Estimated by a model fitted to DFT

* TaSi2(0001)/ZrIr3(111) interface: ML-estimated r2SCAN+rVV10 work of interfacial separation 5.34 J/m^2
* NbTe2(10-1)/Si2N2O(100) interface: ML-estimated r2SCAN+rVV10 (remark: this method failed a lab check: work of separation) work of interfacial separation 0.98 J/m^2
* Na(110) on WB(112) (α-MoB structure): ML-estimated r2SCAN+rVV10 (remark: this method has passed no lab check, and failed one on pairs that react) work of separation (WoS) 1.48 J/m^2
* TaP(001)/Si(111) interface: ML-estimated r2SCAN+rVV10 (remark: this method failed a lab check: work of separation) work of interfacial separation 4.27 J/m^2
* In(001)/Sc2Si2O7(010) interface: ML-estimated r2SCAN+rVV10 (remark: this method failed a lab check: work of separation) work of interfacial separation 0.69 J/m^2
* Ti3AlN(110)/ZrMo2O8(001) interface: ML-estimated r2SCAN+rVV10 (remark: this method failed a lab check: work of separation) work of interfacial separation 4.24 J/m^2
* Pm-3m TmIn3(110) on P63/mcm Sc5Si3(10-10): ML-estimated r2SCAN+rVV10 work of interfacial separation 2.35 J/m^2
* ZrRu(100)/AgCd2GaS4(010) interface: ML-estimated r2SCAN+rVV10 (remark: this method failed a lab check: work of separation) work of interfacial separation 2.21 J/m^2
* ZrN(100)/RhSi(100) interface: ML-estimated r2SCAN+rVV10 work of interfacial separation 2.65 J/m^2
* P4/mmm PdHg(110) on I-42d ZnCN2(100): ML-estimated r2SCAN+rVV10 (remark: this method failed a lab check: work of separation) work of interfacial separation 0.49 J/m^2
* t-ZrO2(001)/KAlF4(001) interface: ML-estimated r2SCAN+rVV10 work of interfacial separation 0.18 J/m^2
* InP(100)/cubic C(100) interface: ML-estimated r2SCAN+rVV10 work of interfacial separation 3.73 J/m^2
* P42/nmc ZrO2(001) on Fm-3m PbSe(110): ML-estimated r2SCAN+rVV10 work of interfacial separation 0.54 J/m^2
* Ni3N(11-21)/LaH2(111) interface: ML-estimated r2SCAN+rVV10 work of interfacial separation 2.77 J/m^2
* WN(10-12)/ZrTe2(0001) interface: ML-estimated r2SCAN+rVV10 work of interfacial separation 1.35 J/m^2
* PdTe(10-10)/HfGeTe4(010) interface: ML-estimated r2SCAN+rVV10 (remark: this method failed a lab check: work of separation) work of interfacial separation 0.37 J/m^2
* Ti3Al(0001)/InF3(01-12) interface: ML-estimated r2SCAN+rVV10 (remark: this method failed a lab check: work of separation) work of interfacial separation 2.82 J/m^2
* Nb(111)/ZrGe(001) interface: ML-estimated r2SCAN+rVV10 work of interfacial separation 3.29 J/m^2
* Fm-3m Co2MnSi(110) on P4/mmm TiAl(110): ML-estimated r2SCAN+rVV10 work of interfacial separation 3.83 J/m^2
* Pm-3n V3Ge(110) on Amm2 KNbO3(010): ML-estimated r2SCAN+rVV10 (remark: this method failed a lab check: work of separation) work of interfacial separation 2.41 J/m^2
* Mg(0001)/NiSi2(110) interface: ML-estimated r2SCAN+rVV10 work of interfacial separation 1.65 J/m^2
* FeAs2(010)/B(10-11) interface: ML-estimated r2SCAN+rVV10 work of interfacial separation 2.6 J/m^2
* SrGa4(101)/Pd3Sn(100) interface: ML-estimated r2SCAN+rVV10 work of interfacial separation 3.25 J/m^2
* GeAsSe(001)/triclinic HfZrO4(001) [baddeleyite (001)] interface: ML-estimated r2SCAN+rVV10 work of interfacial separation 0.51 J/m^2